formula, symmetry, system, method, remark, result
a-SiO2/MoO_x/a-HfO2, -, -, ML-DFT (r2SCAN), a learned potential made the glass; this method failed a lab check; the HfO2 is largely crystalline, threshold voltage shift -0.245 V
AlPO4 (10−12) (berlinite type)–Sb (0001) interface, -, -, ML-r²SCAN+rVV10 with HSE06 band edges, -, Schottky barrier height for electrons 2.64 eV
"AlP/In0.0625Al0.3125Ga0.625As0.5P0.5 heterojunction, coherently strained to (001)-oriented In0.25Al0.75As", -, -, ML-HSE06 + SOC, this method failed a lab check, valence band step from In0.0625Al0.3125Ga0.625As0.5P0.5 to AlP -0.52 eV
Ba4ZrO6, R-3c, "O migration by the vacancy mechanism, charge: -2, path: the easiest", ML-r²SCAN on a learned potential's paths, -, barrier height for migration 0.57 eV
Zr2O3, Cm, -, ML-DFT (r2SCAN), -, plasma energy ħω_p 0.85 eV
NaSrP, P-62m, -, ML-r²SCAN and r²SCAN+rVV10, -, static relative permittivity 14.6
Mn1 N27 Nb6 Zr20, Fm-3m, -, ML-DFT (PBEsol), -, E_form -1.67 eV/atom
La2 Se5 U1, Pnma, substitutional vanadium on the U site, ML-r²SCAN+rVV10 with HSE06 band edges, further charges may be stable, acceptor ionization energy (0/-) 0.62 eV